| Crystal | Symmetry | Theory | Remark | Estimated direct gap Eg^dir [eV] |
|---|---|---|---|---|
| orthorhombic Hf2ZrH3F9 | Ima2 | ML-HSE06 | - | 6.7 |
| monoclinic K2ZrCl4F2 | C2/m | ML-r2SCAN+rVV10 | - | 4.1 |
| monoclinic Sn2ICl3 | C2/m | ML-r2SCAN+rVV10 | - | 2.6 |
| rhombohedral MgGaO3 (magnesium gallium oxide) | R-3 | ML-r2SCAN+U | - | 1.7 |
| monoclinic NbTaH2Cl8 | C2/c | ML-HSE06 | - | 3.5 |
| monoclinic Li2FeAs2O7 | P21 | ML-r2SCAN+U | - | 2.2 |
| Sm(OH)2F | Pnma | ML-r2SCAN | 4f levels left out | 5.5 |
| orthorhombic SnSb4O7 | Pmn21 | ML-HSE06 | - | 3.1 |
| triclinic YB3S6 | P1 | ML-r2SCAN | - | 2.2 |
| triclinic Pb2SrUO8 (lead strontium uranium oxide) | P-1 | ML-r2SCAN | - | 1.7 |
| monoclinic Be8RhSi2O14 | C2 | ML-r2SCAN | - | 0.7 |
| tetragonal SrCuPd2F12 (strontium copper palladium fluoride) | I4/m | ML-r2SCAN | - | 1.0 |